Surrogate-model predictions

zinc-blende GaSb, Al on the Ga site paired with P replacing a Ga atom
functional: estimated HSE06
Fermi-level-dependent binding energy at the conduction band's bottom: 0.14 eV

monoclinic HfO2, first-neighbour pair formed by a vacancy left by a missing O atom and a single Br atom replacing O
functional: ML-predicted HSE06
fixed-charge binding energy (q = -2): 0.96 eV

wurtzite GaN, substitutional Li on the Ga site paired with the Ga monovacancy at nearest-neighbour distance
functional: ML-HSE06
binding energy for Li_Ga(-2) + v_Ga(-2) → Li_Ga–v_Ga(-4): -1.28 eV

In2O3 in Ia-3, vacancy-mediated nitrogen diffusion, bixbyite, on O's site, paired with a vacancy of O, charge -1
functional: surrogate HSE06
migration energy: 2.5 eV